Output of a DFT surrogate

Formula, Symmetry, Theory, Result
AsBiMg₂Sr, "P3m1, trigonal", ML-r2SCAN+rVV10 and r2SCAN, hole polaron binding 16.9 meV
F₅SrTl, "C2/c, monoclinic", ML-r2SCAN + SOC, r2SCAN gap with the coupling 3.48 eV
AlB₂Ru₆, "Immm, orthorhombic", ML-r2SCAN, largest atomic moment 0.39 μB
LaIrF7, P21, ML-r2SCAN, formation energy with spin-orbit coupling -2.93 eV/atom